Surrogate-model predictions

β-Si3N4, substitutional B on the Si site directly beside Be on the Si sublattice by ML-estimated HSE06 -> Fermi-level-dependent binding energy at mid-gap -1.24 eV
3C-SiC, Pt_C-Y_C pair by ML-HSE06 (remark: shallow levels aren't counted) -> location of ε(+2/+1) above the valence band edge 0.93 eV
zircon-type ZrSiO4, B on Si's site next to W on Si's site by estimated HSE06 (remark: shallow levels aren't counted) -> E(-2/-3) − E_VBM 6.24 eV
β-Ga2O3 [C2/m], Sb on Ga's site next to interstitial H by ML-estimated HSE06 -> fixed-charge binding energy (q = +1) 0.3 eV
zinc-blende ZnS, Pd(i) carrying total charge 0 by ML-predicted HSE06 -> migration enthalpy 0.65 eV
CdTe, Zr_int(+4), zinc-blende by ML-r2SCAN -> migration enthalpy 1.42 eV
wurtzite ZnO, Zn-site Nb with an adjacent Zn vacancy with charge +1 by ML-predicted r2SCAN -> activation energy for migration 1.72 eV
HfZrO4 [Pc], complex of Li in place of one Zr atom and Sr in place of one Hf atom, an ordered alloy by surrogate HSE06 (remark: shallow levels aren't counted) -> distance of the 0/-1 level below the conduction band 4.49 eV
bulk 2H-MoS2, interstitial H atom and Al occupying one Mo site on neighbouring sites by estimated HSE06 (remark: shallow levels aren't counted) -> location of ε(-1/-2) above the valence band edge 0.78 eV
AlN [P63mc], vacancy-mediated Sb diffusion, wurtzite, on Al's site, paired with a vacancy of Al, charge -1 by ML-predicted r2SCAN -> activation energy for migration 2.96 eV
rhombohedral LaAlO3, magnesium substituting for aluminum paired with a silicon atom occupying a lanthanum site by ML-HSE06 -> fixed-charge binding energy for Mg_Al(-1) + Si_La(+1) → Mg_Al–Si_La(0) 0.55 eV
silicon, first-neighbour pair formed by Li at an interstitial site and the C_i defect by ML-estimated HSE06 (remark: shallow levels aren't counted) -> 0/-1 charge-state transition energy above the VBM 1.05 eV
wurtzite BeO, substitutional Ti on the Be sublattice beside an As atom occupying an O site by ML-predicted HSE06 -> charge-conserving binding energy for As_O(+1) + Ti_Be(+2) → As_O–Ti_Be(+3) -0.63 eV
monoclinic ZrO2, nearest-neighbor pair of a C_i interstitial and a F atom occupying an O site by estimated HSE06 (remark: shallow levels aren't counted) -> transition level above valence band (+1/-1) 3.3 eV
Ag [Fm-3m], vacancy-mediated Se diffusion, fcc, on Ag's site, paired with a vacancy of Ag by ML-estimated r2SCAN -> kinetic barrier to long-range diffusion 0.55 eV
α-quartz SiO2 [P3221], N_i interstitial next to interstitial Na by ML-HSE06 (remark: shallow levels aren't counted) -> transition level for 0/-2 relative to the VBM 7.56 eV